Machine-learning estimates, not calculations

4H-SiC, 1NN complex of an interstitial O atom with Al at a site normally held by C; ML-estimated HSE06; binding energy of the pair in charge state +1 2.08 eV